Calculated results with some random noise added

The Nb_Hf-S_O complex in monoclinic HfO2 in P21/c was studied in approximate HSE06 (remark: some electrons of Nb_Hf–S_O(-2) may be the host's own; a level of Nb_Hf–S_O may be missing), where its transition level above valence band (-1/-2) equals 5.56 eV.
One As atom in place of a host Si atom paired with a single O atom replacing C at nearest-neighbour distance in 4H-SiC in P63mc was studied in approximate HSE06, where its binding energy (positive if they attract) (As_Si(+1) + O_C(+1) → As_Si–O_C(+2)) equals 0.79 eV.